Predictions of a model fitted to DFT for real and hypothetical materials (not calculations)

Formula & Space group & Theory & Result \\
\hline
Pt6Ge2P & P-62m & ML-r2SCAN & cohesive energy including spin-orbit coupling 4.99 eV atom⁻¹ \\
Mn$_3$Ba$_4$Se$_{10}$ & Cmce & ML-r2SCAN+U & θ$_D$ (from mean phonon frequency) 241 K \\